Surrogate-model predictions for possibly hypothetical materials (not simulated directly):

Within ML-DFT (r2SCAN), amorphous Si52Sr33Y9Ti6 oxide (remark: a learned potential made the glass) is found to have a ΔE_form of -3.18 eV per atom.
Within ML-r2SCAN+D3, amorphous Sb24Ge21As12Se43 (remark: a learned potential made the glass) is found to have a ΔE_form of -0.07 eV per atom.